# Properties predicted by machine learning

We ran ML-r2SCAN+rVV10 on Fm-3m NbC(100) grown on I41/amd LuPO4(100) (remark: this method failed a lab check) and found that its work of separation is 0.89 J/m².
We ran ML-r2SCAN+rVV10 on P63/mmc Ti(0001) grown on P-3m1 Pr2O2S(0001), lattice match 2 (remark: this method failed a lab check) and found that its work of separation is 2.32 J/m².
We ran ML-r2SCAN+rVV10 on P63/mmc TiSe(10-10) grown on Pnnm CaCl2(100) (remark: this method failed a lab check) and found that its work of separation is 0.46 J/m².
When Cmcm Ta3N5(001) grown on P-4m2 Ga2AsP(001) [zincblende (100)] is calculated with ML-r2SCAN+rVV10 (remark: this method failed a lab check), the work of separation is 1.61 J/m².
When P63/mmc Zr(0001) on P212121 Ag2GeO3(011) is calculated with ML-r2SCAN+rVV10 (remark: this method failed a lab check), the work of separation is 4.54 J/m².
We ran ML-r2SCAN+rVV10 on R-3m KErS2(10-11) grown on Fm-3m HfO2(111) (remark: this method failed a lab check) and found that its work of separation is 0.59 J/m².
We ran ML-r2SCAN+rVV10 on Pnma PdGe(111) on P42/mmc PtS(101) (remark: this method failed a lab check) and found that its work of separation is 1.73 J/m².
When Im-3 IrAs3(100) grown on R-3c GaBO3(10-11) is calculated with ML-r2SCAN+rVV10 (remark: this method failed a lab check), the work of separation is 0.73 J/m².
When Fm-3m HfN(100) grown on P63/mmc AlTi4N3(0001) is calculated with ML-r2SCAN+rVV10 (remark: this method failed a lab check), the work of separation is 3.16 J/m².
We ran ML-r2SCAN+rVV10 on R-3c TeO3(01-12) grown on P63/mmc MoSe2(0001) (remark: this method failed a lab check) and found that its work of separation is 0.61 J/m².
When Pnma MoGe2(100) grown on I4/mmm Sr2TiO4(001) is calculated with ML-r2SCAN+rVV10 (remark: this method failed a lab check), the work of separation is 0.93 J/m².
We ran ML-r2SCAN+rVV10 on P6422 TaSi2(10-10) on Pnma Ru2Si(010) (remark: this method failed a lab check) and found that its work of separation is 4.42 J/m².
When P4/nmm BiOBr(001) grown on R-3m MgB9N(10-11) is calculated with ML-r2SCAN+rVV10 (remark: this method failed a lab check), the work of separation is 0.49 J/m².
When P42/mnm RuO2(100) grown on I-42d ZnSnSb2(100) is calculated with ML-r2SCAN+rVV10 (remark: this method failed a lab check), the work of separation is 1.21 J/m².
We ran ML-r2SCAN+rVV10 on Fm-3m VN(100) grown on Pnma SrRuO3(010) (remark: this method failed a lab check) and found that its work of separation is 3.24 J/m².
We ran ML-r2SCAN+rVV10 on Fm-3m MgO(100) on R-3c Al2O3(0001) (remark: this method failed a lab check) and found that its work of separation is 1.52 J/m².
We ran ML-r2SCAN+rVV10 on Fm-3m NdN(100) grown on Pa-3 SrN2O6(110) (remark: this method failed a lab check) and found that its work of separation is 0.46 J/m².
We ran ML-r2SCAN+rVV10 on Pm-3m FeRh(110) grown on Cmcm InPO4(001) (remark: this method failed a lab check) and found that its work of separation is 1.90 J/m².
We ran ML-r2SCAN+rVV10 on Fm-3m K2Se(110) grown on I-42d CuInSe2(101), lattice match 2 (remark: this method failed a lab check) and found that its work of separation is 0.69 J/m².
When Fd-3m La2Zr2O7(110) grown on I-42d MgGeP2(110) is calculated with ML-r2SCAN+rVV10 (remark: this method failed a lab check), the work of separation is 0.94 J/m².
When Cmcm ScGe2(010) on I-42d CuGaSe2(110) is calculated with ML-r2SCAN+rVV10 (remark: this method failed a lab check), the work of separation is 1.40 J/m².
We ran ML-r2SCAN+rVV10 on P4/mbm V3B2(100) on P42/nmc ZrO2(001) (remark: this method failed a lab check) and found that its work of separation is 2.82 J/m².
When Fm-3m MgO(100) grown on Pnma PbBi2S4(100) is calculated with ML-r2SCAN+rVV10 (remark: this method failed a lab check), the work of separation is 0.35 J/m².
We ran ML-r2SCAN+rVV10 on I4/mmm In(001) grown on Fd-3m HfMo2(111) (remark: this method failed a lab check) and found that its work of separation is 3.31 J/m².
When F-43m CdSe(110) grown on Pnma LaBO3(011) is calculated with ML-r2SCAN+rVV10 (remark: this method failed a lab check), the work of separation is 0.58 J/m².
When Fm-3m Ar(110) on I-42d CuGaS2(101) is calculated with ML-r2SCAN+rVV10 (remark: this method failed a lab check), the work of separation is 0.12 J/m².
When Ibam Ti6Ge5(110) grown on R-3m Bi4Se3(0001) is calculated with ML-r2SCAN+rVV10 (remark: this method failed a lab check), the work of separation is 1.48 J/m².
We ran ML-r2SCAN+rVV10 on P63/mmc Ti(10-10) on C2/m Y2Si2O7(010), fit 3 (remark: this method failed a lab check) and found that its work of separation is 2.17 J/m².
When I4/mmm NbGa3(001) grown on F-43m ZnTe(100) is calculated with ML-r2SCAN+rVV10 (remark: this method failed a lab check), the work of separation is 1.31 J/m².
We ran ML-r2SCAN+rVV10 on Cmcm InPO4(011) grown on Pm-3m Sr3BiN(100) (remark: this method failed a lab check) and found that its work of separation is 1.99 J/m².
When Pnnm OsP2(010) grown on I-42d CuInSe2(110) is calculated with ML-r2SCAN+rVV10 (remark: this method failed a lab check), the work of separation is 1.07 J/m².
When C2/c Ta2O5(100) grown on Pnma Sr2Si(001) is calculated with ML-r2SCAN+rVV10 (remark: this method failed a lab check), the work of separation is 1.34 J/m².